ML estimates for materials that may not exist:

[ML-DFT-r2SCAN] SrTe2O5 [P21/c]: predicted smallest direct gap = 3.92 eV
[ML-DFT-r2SCAN] rhombohedral HoOF, calculated at 300 K: median lifetime of the phonons responsible for heat conduction = 8.4 ps
[ML-DFT-r2SCAN] La3Sc5Si2Sn2Ir [Amm2]: single-crystal elastic constant C33 = 126 GPa
[ML-DFT-r2SCAN] Ca40Co4Si6Au15 [P1]: ε″(633 nm) = 14.0